Estimated by a model fitted to DFT

YAg(111) (Pm$\bar{3}$m) on a PtGe(011) (Pnma) substrate
functional: estimated r2SCAN+rVV10
work of interfacial separation: 3 J m⁻²

Bi$_{2}$Ir$_{2}$O$_{7}$(110) (Fd$\bar{3}$m) on a Lu$_{2}$Sn$_{2}$O$_{7}$(110) (Fd$\bar{3}$m) substrate
functional: estimated r2SCAN+rVV10
remark: this method failed a lab check: work of separation
work of interfacial separation: 2.7 J m⁻²

RbNdSe$_{2}$(0001) (R$\bar{3}$m) on a ZrS$_{2}$(0001) (P$\bar{3}$m1) substrate
functional: estimated r2SCAN+rVV10
work of interfacial separation: 0.4 J m⁻²

Fm-3m Ag(110) on R-3m KYS2(0001)
functional: estimated r2SCAN+rVV10
remark: this method failed a lab check: work of separation
work of interfacial separation: 0.3 J m⁻²